# ML estimates for real and hypothetical materials (not first-principles results)

| crystal | theory | remark | ideal work of separation (W_sep) [J m⁻²] |
|---|---|---|---|
| film of InAs(110) [F-43m] on SrGa4(112) [I4/mmm] | ML-r2SCAN+rVV10 | this method failed a lab check | 1.10 |